Machine-learning estimates, not calculations

rock-salt KI(100) with a chalcopyrite CuAlTe₂(110) overlayer by ML-estimated r2SCAN+rVV10 => interface separation energy 0.24 J m⁻²
413 MAX phase AlTi₄N₃(0001) with an orthorhombic TiGe₂(001) overlayer by ML-estimated r2SCAN+rVV10 => interface separation energy 4.83 J m⁻²
orthorhombic V₂B₃(111) with a hexagonal NiSb(10-10) overlayer by ML-estimated r2SCAN+rVV10 => interface separation energy 1.72 J m⁻²
Ba(110)/Si-terminated Mo₃Si(110) stack by ML-estimated r2SCAN+rVV10 (remark: this method has passed no lab check, and failed one on pairs that react) => work of interfacial separation per unit area 2.11 J m⁻²
wurtz-stannite Cu₂MgSiS₄(010) with a zircon-type GdVO₄(100) overlayer by ML-estimated r2SCAN+rVV10 => interface separation energy 0.73 J m⁻²
trigonal Ta₂C(01-11) with a tetragonal Ta₂Se(001) overlayer by ML-estimated r2SCAN+rVV10 => interface separation energy 1.23 J m⁻²
cubic HfRu(110) with an orthorhombic NiGe(101) overlayer by ML-estimated r2SCAN+rVV10 => interface separation energy 3.72 J m⁻²
orthorhombic K₂PtS₂(011) with a body-centered tetragonal In(001) overlayer by ML-estimated r2SCAN+rVV10 (remark: this method failed a lab check: work of separation) => interface separation energy 0.46 J m⁻²
P6222 NbGe2(10-11) on Fm-3m MgS(100) by ML-estimated r2SCAN+rVV10 (remark: this method failed a lab check: work of separation) => interface separation energy 0.62 J m⁻²
cubic HfB₁₂(100) with an orthorhombic HfSi₂(010) overlayer by ML-estimated r2SCAN+rVV10 => interface separation energy 4.3 J m⁻²
cubic Nb₃Sn(100) with a tetragonal CoPt(101) overlayer by ML-estimated r2SCAN+rVV10 => interface separation energy 3.63 J m⁻²
tetragonal TiGa₃(112) with a bcc Li(110) overlayer by ML-estimated r2SCAN+rVV10 => interface separation energy 1.74 J m⁻²
cubic NiAl(110) with a fcc Co(111) overlayer by ML-estimated r2SCAN+rVV10 => interface separation energy 3.77 J m⁻²
rock-salt LiI(111) with a hexagonal SrCuAs(11-20) overlayer by ML-estimated r2SCAN+rVV10 => interface separation energy 0.78 J m⁻²
tetragonal Hf₃Te₂(001) with a L21 Co₂FeAl(100) overlayer by ML-estimated r2SCAN+rVV10 => interface separation energy 1.31 J m⁻²
Cu(001)/Pd-terminated PdCoO₂(0001) stack by ML-estimated r2SCAN+rVV10 (remark: this method has passed no lab check, and failed one on pairs that react) => work of interfacial separation per unit area 4.42 J m⁻²
tetragonal K₂HgO₂(001) with an α-Bi₂Ti₄O₁₁(100) overlayer by ML-estimated r2SCAN+rVV10 => interface separation energy 0.36 J m⁻²
Cu3Au(111) on B-ended MgB2(10−14) (aluminium diboride structure) by ML-estimated r2SCAN+rVV10 (remark: this method has passed no lab check, and failed one on pairs that react) => work of interfacial separation per unit area 2.46 J m⁻²
monoclinic TaAs₂(20-1) with a trigonal Ti₃O(10-11) overlayer by ML-estimated r2SCAN+rVV10 => interface separation energy 3.45 J m⁻²
tetragonal Nb₅Si₃(100) with a cubic TaC(100) overlayer by ML-estimated r2SCAN+rVV10 => interface separation energy 3.04 J m⁻²
cubic InSb(100) with a tetragonal NiF₂(100) overlayer by ML-estimated r2SCAN+rVV10 => interface separation energy 0.5 J m⁻²
Pm-3n Nb3Pt(110) on F-43m ScPtSb(110) by ML-estimated r2SCAN+rVV10 (remark: this method failed a lab check: work of separation) => interface separation energy 2.97 J m⁻²
Fm-3m LaMg3(110) on Fd-3m La2Zr2O7(110) by ML-estimated r2SCAN+rVV10 (remark: this method failed a lab check: work of separation) => interface separation energy 0.88 J m⁻²
orthorhombic SrSn(010) with a fcc Pd(111) overlayer by ML-estimated r2SCAN+rVV10 => interface separation energy 2.31 J m⁻²